# Values estimated by a neural network

We ran ML-DFT (r2SCAN) on CsK2Li4B7O14 (No. 2) and found that its bulk modulus is 44.2 GPa.
When an amorphous SiO2–HfO2 dielectric stack incorporating a layer of Na–Y–O with cation fractions of 50% Na and 50% Y is calculated with ML-DFT (r2SCAN) (remark: a learned potential made the glass; this method failed a lab check; the HfO2 is largely crystalline), the threshold shift is -1.096 V.